Properties predicted by machine learning for possibly hypothetical materials

amorphous Ti0.5Na0.35Al0.15Ox by ML-r²SCAN+rVV10 (remark: a learned potential made the glass) -> mass density (ρ) 3.3 g/cm3
Na(110)/YTaO4(010) interface by ML-r²SCAN+rVV10 with HSE06 band edges -> n-SBH 0.5 eV
Si0.0625Ge0.9375/Sn0.25Ge0.75 on Si0.1875Ge0.8125(001) by ML-HSE06+SOC (remark: this method failed a lab check) -> electron barrier from Si0.0625Ge0.9375 into Sn0.25Ge0.75 -0.1 eV
(111) Ti4WZn3 surface (P4/mmm) by ML-r2SCAN meta-GGA -> WF 4.0 eV
interface between Nb3Cd and a-Al2O3 by ML-r2SCAN meta-GGA (remark: a learned potential made the glass) -> W_sep (unrelaxed) 1.2 J/m^2
Rb2Sr2(CO3)3 (I213) by ML-r2SCAN meta-GGA -> estimated bandgap 5.4 eV
LiBaMgGaSiN4 (P2/m) by ML-HSE06 hybrid DFT -> estimated bandgap 3.1 eV
PbTiSnO6 (P42nm) by ML-HSE06 hybrid DFT -> estimated bandgap 2.7 eV
interface between crystalline HfZrN2 and a-ZrO2 by ML-r2SCAN meta-GGA (remark: a learned potential made the glass) -> W_sep (unrelaxed) 2.4 J/m^2
C14H14O4 (P-1), 300 K by ML-r2SCAN meta-GGA -> isotopically pure lattice thermal conductivity 1.9 W/m·K
Cu2WO5 (C2/m) by ML-r²SCAN+U+rVV10 -> shear modulus 23 GPa
KB5C (P31), Al_C defect, under the most favorable growth conditions for the defect by ML-r²SCAN with HSE06 band edges (remark: further charges may be stable) -> formation energy ΔEf with the Fermi level at the center of the bandgap 4.2 eV
β-Al0.25In0.25Ga1.5O3/β-(Al0.625Ga0.375)2O3 heterojunction (substrate: β-Al1.5Ga0.5O3(010)) by an ML model of a dielectric-dependent hybrid+SOC (remark: this method failed a lab check) -> electron barrier from β-Al0.25In0.25Ga1.5O3 into β-Al1.25Ga0.75O3 1.5 eV
TaN(11-20) (P-62m) contact on tetragonal HfSiO4(100) by ML-r²SCAN+rVV10 with HSE06 band edges (remark: this method failed a lab check) -> n-SBH 3.7 eV
GeSi64 (P-1) by ML-r2SCAN meta-GGA -> formation enthalpy 0.0 eV per atom
amorphous W50Pt31Co15B4 by ML-r2SCAN meta-GGA (remark: a learned potential made the glass) -> energy of formation 0.1 eV per atom
Ba2Al5Zn5Ag2 (Pma2), (011) surface by ML-DFT (PBEsol) -> WF 3.3 eV
amorphous Ta0.56Si0.33Ti0.11Ox by ML-r2SCAN meta-GGA (remark: a learned potential made the glass) -> estimated band gap including tail states 3.5 eV
Pb(001) on CaWO4(001) (scheelite structure) by ML-r²SCAN+rVV10 (remark: this method failed a lab check) -> work of separation 0.3 J/m^2
C12H12N2O4S2 (C2/c) by ML-r²SCAN+rVV10 -> valence-band hole effective mass 6 m₀
manganese aluminium boride (P4/mbm) by ML-r²SCAN, quasi-harmonic to first order -> average linear CTE at 300 K (r2SCAN) 9 ppm/°C
Y7SiAl5 (Cmcm) by ML-HSE06 hybrid DFT -> estimated bandgap 0.0 eV
Cd2ZnTe3 (Cc), Y_Cd defect by ML-HSE06 hybrid DFT (remark: further charges may be stable) -> (0/+) CTL above the VBM 1.8 eV
CaMg3Zn4Cd2S10 (P21/c) by ML-r²SCAN+D4 -> formation enthalpy -1.3 eV per atom